A fitted model's guesses for known or invented materials (not calculations).

With ML-r2SCAN+U+rVV10 shifted to the HSE06 gap, we obtain for monoclinic RbCuVBr₆ (C2, No. 5) a direct-transition absorption onset at α = 10 × 10⁴ cm⁻¹ of 2.40 eV.
With ML-DFT-r2SCAN, we obtain for monoclinic Y₄NiS₃ (P2/c, No. 13) an ε2^inter(1.25 eV) of 14.6.
With ML-r2SCAN with HSE06 band edges, we obtain for a N(O) center in LuGG garnet (in the growth that favours it most) (remark: further charges may be stable) a defect formation energy ΔHD,q (q = +2, EF = EV) of -0.50 eV.
With ML-DFT-r2SCAN, we obtain for orthorhombic CaCu₆As₆ (Cccm, No. 66) an ε2^inter(1 eV) of 20.6.
Calculations on tetragonal Ga₂FePd₃O₈ (P4₁2₁2, No. 92) with ML-r2SCAN+U yield a DOS at the Fermi level of 0.156 per eV per atom.
Calculations on a V(S) center in rhombohedral Sb₂Te₂S (R3̄m, No. 166) (in the growth that favours it most) with ML-r2SCAN+rVV10 with HSE06 band edges (remark: further charges may be stable) yield a defect formation energy ΔHD,q (q = +2, EF = EV) of 0.82 eV.
With ML-DFT-r2SCAN, we obtain for monoclinic Ba₈Pt₃Au₂ (C2/m, No. 12) a universal elastic anisotropy (AU) of 0.69.
With ML-DFT-r2SCAN, we obtain for monoclinic Zr₂PtIn (Pm, No. 6) an ε2^inter(5 eV) of 11.0.